Formula, Functional, Remark, Density [g/cm³]
amorphous Ge6As9Te85 (at.%), ML-r2SCAN+rVV10, a learned potential made the glass, 5.58
"amorphous Bi2O3–Al2O3–La2O3–TiO2 (25.8 mol% Bi2O3, 23.3 mol% Al2O3, 17.5 mol% La2O3, 33.3 mol% TiO2)", ML-r2SCAN+rVV10, a learned potential made the glass, 6.04
amorphous In83Te17 (at.%), ML-r2SCAN+rVV10, a learned potential made the glass, 6.34
amorphous Te81Bi13Ti6 oxide, ML-r2SCAN+rVV10, a learned potential made the glass, 5.91
amorphous Al60Co21Sr5P14 (at.%), ML-DFT-r2SCAN, a learned potential made the glass, 3.90
amorphous In23Se77, ML-r2SCAN+rVV10, a learned potential made the glass, 5.01
amorphous Ta58Si29B13 oxynitride with 36% N, ML-r2SCAN+rVV10, a learned potential made the glass, 6.45
amorphous Zn25Te31Se44 (at.%), ML-r2SCAN+rVV10, a learned potential made the glass, 5.09
"HfAlON glass (32.9 at.% Hf, 4.1 at.% Al, 45.4 at.% O and 17.7 at.% N)", ML-r2SCAN+rVV10, a learned potential made the glass, 9.35
amorphous Ta66Nb34 (at.%), ML-DFT-r2SCAN, a learned potential made the glass, 13.52
amorphous Ge34Sb36Te30 (at.%), ML-r2SCAN+rVV10, a learned potential made the glass, 5.76
amorphous Pb54Ga24Ge22 (at.%), ML-r2SCAN+rVV10, a learned potential made the glass, 7.63
amorphous W52Co48 (at.%), ML-DFT-r2SCAN, a learned potential made the glass, 15.43
"amorphous SnO2–ZnO–SiO2 (60 mol% SnO2, 23 mol% ZnO, 17 mol% SiO2)", ML-r2SCAN+rVV10, a learned potential made the glass, 5.68
amorphous Si87Ba13 oxynitride with 29% N, ML-r2SCAN+rVV10, a learned potential made the glass, 3.02
amorphous La16As16Se68 (at.%), ML-r2SCAN+rVV10, a learned potential made the glass, 4.97
"amorphous Al2O3–HfO2–Ta2O5 (40.6 mol% Al2O3, 49.6 mol% HfO2, 9.8 mol% Ta2O5)", ML-r2SCAN+rVV10, a learned potential made the glass, 6.43
"amorphous TeO2–MgO–HfO2 (52 mol% TeO2, 25 mol% MgO, 23 mol% HfO2)", ML-r2SCAN+rVV10, a learned potential made the glass, 5.94
"amorphous SiO2–ZnO–Nb2O5 (53.6 mol% SiO2, 37.2 mol% ZnO, 9.3 mol% Nb2O5)", ML-r2SCAN+rVV10, a learned potential made the glass, 3.53
"amorphous HfO2–ZrO2–BaO (47 mol% HfO2, 44 mol% ZrO2, 9 mol% BaO)", ML-r2SCAN+rVV10, a learned potential made the glass, 7.23
"amorphous TeO2–Nb2O5–HfO2 (75 mol% TeO2, 13.6 mol% Nb2O5, 11.4 mol% HfO2)", ML-r2SCAN+rVV10, a learned potential made the glass, 5.58
amorphous ZnO-SnO2 (molar ratio 86:14), ML-r2SCAN+rVV10, a learned potential made the glass, 5.81
amorphous Si84B11Al5 oxide, ML-r2SCAN+rVV10, a learned potential made the glass, 2.18
amorphous Si34Ge7Se59, ML-r2SCAN+rVV10, a learned potential made the glass, 3.42